Estimated by a model fitted to DFT

Calculations on ZnP2(001) with a TiSi2(010) [Cmcm] overlayer with surrogate r2SCAN+rVV10 (remark: this method failed a lab check: work of separation) yield a work of separation of 1.82 J m-2.

With surrogate r2SCAN+rVV10, we obtain for Mg2Sn(111) with a Cu(100) overlayer (remark: this method failed a lab check: work of separation) a work of separation of 1.57 J m-2.

Calculations on Sr2Sn(001) with a Rb2HgO2(001) overlayer with surrogate r2SCAN+rVV10 yield a work of separation of 0.53 J m-2.

Calculations on AuI(001) with an AlTi4N3(0001) overlayer with surrogate r2SCAN+rVV10 (remark: this method failed a lab check: work of separation) yield a work of separation of 2.1 J m-2.

Calculations on Zn3Mo2O9(001) with a CaZnF4(001) overlayer with surrogate r2SCAN+rVV10 yield a work of separation of 0.91 J m-2.

Calculations on RbNdS2(10-14) with a ZrSi2(021) overlayer with surrogate r2SCAN+rVV10 (remark: this method failed a lab check: work of separation) yield a work of separation of 0.58 J m-2.

Calculations on NaF(100) with a Si2N2O(110) overlayer with surrogate r2SCAN+rVV10 yield a work of separation of 0.86 J m-2.

Calculations on LiPd(10-11) with a Mo5Si3(101) overlayer with surrogate r2SCAN+rVV10 yield a work of separation of 2.84 J m-2.

Calculations on Sc2O2S(0001) with a NiSb2(010) overlayer with surrogate r2SCAN+rVV10 (remark: this method failed a lab check: work of separation) yield a work of separation of 0.33 J m-2.

Calculations on Pb2ZrTiO6(100) [perovskite (110)] with a TiAl(001) overlayer with surrogate r2SCAN+rVV10 (remark: this method failed a lab check: work of separation) yield a work of separation of 3.13 J m-2.

With surrogate r2SCAN+rVV10, we obtain for Co2MnGa(100) with an YPd3(110) overlayer a work of separation of 3.96 J m-2.

With surrogate r2SCAN+rVV10, we obtain for Pm-3m Ti3AlC(100) on P213 PdGa(110) a work of separation of 3.09 J m-2.

Calculations on P-43m Cu3VSe4(100) on Fm-3m LiF(100) with surrogate r2SCAN+rVV10 yield a work of separation of 0.42 J m-2.

With surrogate r2SCAN+rVV10, we obtain for a Cu3Au(111)/Ti-terminated Ti2AlC(0001) (211 MAX structure) stack (remark: this method has passed no lab check, and failed one on pairs that react) a work of separation of 4.12 J m-2.

With surrogate r2SCAN+rVV10, we obtain for CdSiAs2(110) with an Os(10-10) overlayer (remark: this method failed a lab check: work of separation) a work of separation of 2.93 J m-2.

Calculations on AlTi4N3(0001) with a hexagonal NbN(10-10) overlayer with surrogate r2SCAN+rVV10 yield a work of separation of 4.97 J m-2.

Calculations on I-42d CuInS2(101) on Immm RbO(001) with surrogate r2SCAN+rVV10 yield a work of separation of 0.37 J m-2.

Calculations on LuIr2(110) with a V2B3(010) overlayer with surrogate r2SCAN+rVV10 yield a work of separation of 5.04 J m-2.

Calculations on GaP(110) with a CuBSe2(103) overlayer with surrogate r2SCAN+rVV10 yield a work of separation of 0.7 J m-2.

Calculations on Ba3V2O8(0001) with a LuPO4(110) overlayer with surrogate r2SCAN+rVV10 yield a work of separation of 0.75 J m-2.

Calculations on NiTiO3(10-11) with a Zr2Ni(110) overlayer with surrogate r2SCAN+rVV10 (remark: this method failed a lab check: work of separation) yield a work of separation of 3.28 J m-2.

With surrogate r2SCAN+rVV10, we obtain for K2PtCl6(110) with a Bi2MgO6(110) overlayer a work of separation of 0.42 J m-2.

Calculations on CoGe(001) with a Ho(0001) overlayer with surrogate r2SCAN+rVV10 yield a work of separation of 4.09 J m-2.

Calculations on Si2N2O(010) with a NiTiO3(0001) overlayer with surrogate r2SCAN+rVV10 yield a work of separation of 2.04 J m-2.

With surrogate r2SCAN+rVV10, we obtain for Pm-3m Pd3Sn(111) on P42/nmc HfO2(101) (remark: this method failed a lab check: work of separation) a work of separation of 0.86 J m-2.

With surrogate r2SCAN+rVV10, we obtain for TiB2(0001) with a Tc(0001) overlayer a work of separation of 5.81 J m-2.

Calculations on Ir2Si(001) with a Cu(111) overlayer with surrogate r2SCAN+rVV10 yield a work of separation of 3.35 J m-2.

Calculations on ZrMo2(110) with a Nb2GaC(10-10) overlayer with surrogate r2SCAN+rVV10 yield a work of separation of 3.52 J m-2.

Calculations on Pm-3m VIr3(111) on Pm-3m NbRh3(111) with surrogate r2SCAN+rVV10 yield a work of separation of 6.08 J m-2.

Calculations on AlF3(10-14) with a SrMg(110) overlayer with surrogate r2SCAN+rVV10 (remark: this method failed a lab check: work of separation) yield a work of separation of 1.06 J m-2.

Calculations on CoGe2(111) with a ZrTe2(0001) overlayer with surrogate r2SCAN+rVV10 yield a work of separation of 0.52 J m-2.

With surrogate r2SCAN+rVV10, we obtain for Sc(0001) on GeO2(100) (rutile structure) (remark: this method failed a lab check: a work of adhesion's change between two substrates) a work of separation of 6.32 J m-2.